| compound | symmetry | method | calculated density [g cm⁻³] |
|---|---|---|---|
| Al6O12Zn | P2/c, #13 | ML-HSE06 hybrid DFT | 3.90 |
| MgO4SiV | Imma, #74 | ML-HSE06 hybrid DFT | 4.12 |